| formula | space group | system | method | ionization potential (IP) [eV] |
|---|---|---|---|---|
| CsLaSe2 | R-3m | (01-15) surface, from the bulk band edges | ML-r²SCAN+rVV10 | 4.63 |